Estimates, from a fitted model

# ML-estimated thermal conductivity [W/(m K)]; ML-estimated Debye temperature [K]
Sr$_{8.007}$Ge$_{2.043}$Bi$_{7.949}$Se$_{6}$Te$_{18}$ = 0.491 171
NbCu$_{3}$Se$_{3.17}$S$_{0.83}$ = 2.57 251
Lu$_{2}$Yb$_{2}$Tm$_{2}$Si$_{6}$S$_{21}$ = 1.58 282
CoTaSi = 9.1 477
SrKBr$_{3}$ = 0.88 160
Rb3AgTe2 (P21/c) = 0.76 119
Ca$_{2.96}$Fe$_{0.04}$Al$_{2}$Si$_{3}$O$_{12}$H$_{0.28}$ = 6.0 814
Pb$_{4}$Cr$_{2}$B$_{3}$F$_{23}$ = 0.81 256